Surrogate-model predictions

Q: What does surrogate r2SCAN+rVV10 give for monoclinic Pt₅Se₄ (001) grown on cubic NiSi₂ (110)?
A: The separation work is 1.6 J m⁻².

Q: What does surrogate r2SCAN+rVV10 give for P63/mmc Nb2AlC(0001) on I-42d CuGaTe2(103) (remark: this method failed a lab check: work of separation)?
A: The separation work is 2.9 J m⁻².

Q: What does surrogate r2SCAN+rVV10 give for hexagonal PtSn (10-10) grown on tetragonal Sr₂TiO₄ (001) (remark: this method failed a lab check: work of separation)?
A: The separation work is 0.8 J m⁻².

Q: What does surrogate r2SCAN+rVV10 give for tetragonal HfH₂ (101) grown on hexagonal VP (10-10)?
A: The separation work is 2.3 J m⁻².

Q: What does surrogate r2SCAN+rVV10 give for cubic YbIn (100) grown on hexagonal WS₂ (0001) (remark: this method failed a lab check: work of separation)?
A: The separation work is 1.4 J m⁻².

Task: estimate the surrogate r2SCAN+rVV10 result for rhombohedral CrI₃ (0001) grown on hexagonal InN (10-10).
Answer: separation work 0.4 J m⁻²

Task: estimate the surrogate r2SCAN+rVV10 result for Sc(0001) on CaMoO4(001) (scheelite structure) (remark: this method failed a lab check: a work of adhesion's change between two substrates).
Answer: ideal work of separation (W_sep) 3.3 J m⁻²

Q: What does surrogate r2SCAN+rVV10 give for P-31m Ta2N(10-10) on Fm-3m ZrN(100)?
A: The separation work is 2.9 J m⁻².